{"compound": "Sr3Zn2O5", "space_group": "P21/c", "method": "ML-DFT-r2SCAN", "estimated energy band gap [eV]": 2.59}
{"compound": "ZrIrIn", "space_group": "Pnma", "method": "ML-DFT-r2SCAN", "ω_p [eV]": 3.13}
{"compound": "Os₁₅PtSi₁₆", "space_group": "R3", "method": "ML-DFT-r2SCAN", "resistivity ρ at 300 K [μΩ·cm]": 107}
{"compound": "Cs5CuP2", "space_group": "P63/mmc", "system": "(10-10) surface", "method": "ML-r2SCAN+rVV10", "surface energy [J m⁻²]": 0.23}
{"compound": "Ag3HfAu4", "space_group": "P4/mmm", "system": "(001) surface", "method": "ML-DFT-r2SCAN", "surface energy [J m⁻²]": 1.00}
{"compound": "amorphous Y₀.₆₁Si₀.₂₉Ti₀.₁OxNy (N/(N+O) = 0.37)", "method": "an ML model of a learned potential", "specific mass [g/cm³]": 4.51}
{"compound": "silicon arsenide", "space_group": "P3̄m1", "system": "(101̄2) face", "method": "ML-r2SCAN+rVV10", "E_vac − E_VBM [eV]": 5.15}
{"compound": "amorphous Ge47Si10Se23S20", "method": "ML-r2SCAN+D3", "remark": "a learned potential made the glass", "estimated band gap (tail states excluded) [eV]": 1.44}